Approximate values from a learned model for possibly hypothetical materials (not first-principles results).

We ran ML-DFT-r2SCAN on Dy3InO6 (Cmc2_1, no. 36) (remark: without LO-TO splitting) and found that its highest Γ-point phonon frequency is 628 cm-1.
When In0.1875Al0.8125As0.625Sb0.375/InAs0.625P0.375 on InP(001) is calculated with ML-HSE06 with spin–orbit coupling (remark: this method failed a lab check), the conduction band offset of InAs0.625P0.375 with respect to In0.1875Al0.8125As0.625Sb0.375 is -0.97 eV.
We ran ML-r2SCAN+U on YGaPuO6 (P-31c) and found that its ΔHf is -2.86 eV per atom.
When the ML zirconium diselenide/nickel(111) interface is calculated with ML-r2SCAN+rVV10, the work of separation without relaxation is 1.33 J m-2.
When LiCuMgSiTe4 (I-4, no. 82) (temperature: 300) is calculated with ML-r2SCAN+rVV10, the average lattice thermal conductivity κL at room temperature without isotope scattering (Boltzmann transport equation, r2SCAN) is 4.5 W/(m K).
We ran ML-r2SCAN+rVV10 on indium monoselenide (0001) [P6_3/mmc] on a LaMg3(100) [Fm-3m] substrate (remark: this method failed a lab check) and found that its work per unit area to separate the interface into two free surfaces is 1.62 J m-2.
When the ML platinum diselenide/antimony(01-12) interface is calculated with ML-r2SCAN+rVV10, the work of separation without relaxation is 0.39 J m-2.
When Li3InV2O8 (P1) is calculated with ML-DFT-r2SCAN, the predicted Eg is 3.68 eV.